Mg2CoCu3 [R-3m] / ML-DFT (r2SCAN) / elastic constant (C12): 73 GPa
Sc5Mg2Rh2Ag [P4/mbm] / ML-DFT (r2SCAN) / resistivity times mean free path along worst axis: 25.3 ×10⁻¹⁶ Ω m²
NiZnOS [P63mc] / ML-DFT (r2SCAN) / largest thickness coupling k2: 1.79 %
MgAl2Se4(010) surface [Pc], from the bulk band edges / ML-r2SCAN+rVV10 / electron affinity: 3.65 eV